Estimates for ideal, clean interfaces

* AgScO$_2$(11$\bar{2}$0)/BaGeO$_3$(001) interface: surrogate r2SCAN+rVV10 work of interfacial separation 0.97 J/m^2